Rh6Ir4Cu15Ga10 (space group Cm, no. 8) | ML-DFT (r2SCAN) | interband contribution to ε2 at 0.75 eV: 56